Estimated by a model fitted to DFT

{"compound": "CdF2(111)/Cs2ZrCl6(111) interface", "method": "ML-r²SCAN+rVV10", "interfacial work of separation [J/m²]": 0.37}
{"compound": "Ta2N(10-10)/Sb(0001) interface", "method": "ML-r²SCAN+rVV10", "interfacial work of separation [J/m²]": 1.82}
{"compound": "Pm-3m ScPd3(111) on Fm-3m Au(111)", "method": "ML-r²SCAN+rVV10", "interfacial work of separation [J/m²]": 3.2}
{"compound": "Fd-3m Pd13Te3(111) on P63/mmc Sc2O2S(0001)", "method": "ML-r²SCAN+rVV10", "remark": "this method failed a lab check: work of separation", "interfacial work of separation [J/m²]": 1.01}
{"compound": "CoAl(110)/La2TiO5(100) interface", "method": "ML-r²SCAN+rVV10", "remark": "this method failed a lab check: work of separation", "interfacial work of separation [J/m²]": 1.52}
{"compound": "LuRh2(111)/YCo5(11-21) interface", "method": "ML-r²SCAN+rVV10", "interfacial work of separation [J/m²]": 3.83}
{"compound": "CuAl(11-2)/MgO(100) interface", "method": "ML-r²SCAN+rVV10", "remark": "this method failed a lab check: work of separation", "interfacial work of separation [J/m²]": 0.8}
{"compound": "ZnSe(110)/SiS2(100) interface", "method": "ML-r²SCAN+rVV10", "interfacial work of separation [J/m²]": 0.16}
{"compound": "TiSi2(001) (Cmcm)/HfTe2(0001) interface", "method": "ML-r²SCAN+rVV10", "interfacial work of separation [J/m²]": 0.54}
{"compound": "La10Si8O3(10-10)/OsAs2(010) interface", "method": "ML-r²SCAN+rVV10", "remark": "this method failed a lab check: work of separation", "interfacial work of separation [J/m²]": 1.99}
{"compound": "Hf3Te2(001)/Cu(110) interface", "method": "ML-r²SCAN+rVV10", "interfacial work of separation [J/m²]": 1.08}
{"compound": "Zr2Si(101)/RbNdSe2(10-11) interface", "method": "ML-r²SCAN+rVV10", "remark": "this method failed a lab check: work of separation", "interfacial work of separation [J/m²]": 1.1}